Compound	Space group	Functional	Shear modulus [GPa]
AgGaAl₁₄	Amm2	ML-r2SCAN	32
In₆Al₇	R3̄m	ML-r2SCAN	11
CaAg(SO₄)₂	P1̄	ML-r2SCAN	26
Zr2Ni2PAs	P-6m2	ML-r2SCAN	87